Surrogate-model predictions

- LiTaO3 (R3c), mobile interstitial S in the -2 charge state, rhombohedral: ML-HSE06 migration enthalpy 1.08 eV
- wurtzite BeO, Ag on Be's site next to Cl on O's site: estimated HSE06 binding energy in the neutral charge state 7.83 eV